At the ML-DFT-r2SCAN level, Ca2Ni3AgAl4 (P-4m2) shows a volume of 17.4 Å³ per atom.